SrxPb1−xSnO3 (x = 0.5)–SrSnO3 heterointerface on Ca0.5Pb0.5ZrO3(001)
functional: an ML model of a dielectric-dependent hybrid + SOC
remark: this method failed a lab check
valence band offset ΔEv (positive if lower in the second layer): 1.10 eV

VNiSe2 (R-3m, #166)
functional: ML-r2SCAN+rVV10
estimated band gap Eg: 0.00 eV

film of a-Zr0.6Ga0.4O1.8 on GaN
functional: ML-r2SCAN with hybrid band edges
remark: a learned potential made the glass; this method failed a lab check
conduction band offset (insulator minus the semiconductor): 1.40 eV

C8H20N14Ni (P-1), interstitial Ni
functional: ML-DFT-HSE06
remark: further charges may be stable
(0/+) donor level above the valence band: 1.78 eV

amorphous La74Hf26 oxide
functional: ML-r2SCAN+rVV10
remark: a learned potential made the glass
density: 7.00 g/cm³

P2Pt7 (P-1, #2)
functional: ML-r2SCAN+rVV10
formation energy per atom: -0.30 eV atom⁻¹

Fm-3m CsF(100) on Cmcm Ta3N5(110)
functional: ML-r2SCAN+rVV10 with HSE06 band edges
valence band offset ΔEv (positive if lower in the substrate): -3.69 eV

HfLaN2 (R-3m, #166), (10-17) slab
functional: ML-DFT-r2SCAN
workfunction: 2.14 eV

Ba2AuP (Cmcm), (100) surface
functional: ML-DFT-r2SCAN
γ_surf: 0.48 J/m^2

amorphous As83La11Mg6 oxynitride with 40% N
functional: ML-DFT-r2SCAN
remark: a learned potential made the glass
estimated band gap (tail states included): 2.46 eV

amorphous Hf81Zr19 oxynitride with 50% N
functional: ML-r2SCAN+rVV10
remark: a learned potential made the glass
modulus of elasticity: 163 GPa

GdTi8Al2B2Ir2 (Fddd, #70)
functional: ML-DFT-r2SCAN
formation energy per atom: -0.62 eV atom⁻¹

Be3CuPd5 (I4mm, #107), (100) slab
functional: ML-DFT-r2SCAN
workfunction: 4.58 eV

SnGd2IBr (P-3m1, #164)
functional: ML-r2SCAN+rVV10
effective mass of holes: 1.05 m0

Sc3Mn3CrSb3Pd3O26 (P21/c, #14), at 300 K
functional: ML-r2SCAN+U
lattice thermal conductivity κl in the absence of isotopic disorder: 8.6 W m⁻¹ K⁻¹

BaAl4S7 (Pmn21), H on S's site, in the growth that favours it most
functional: ML-r2SCAN with HSE06 band edges
remark: further charges may be stable
defect formation energy at mid-gap: 1.21 eV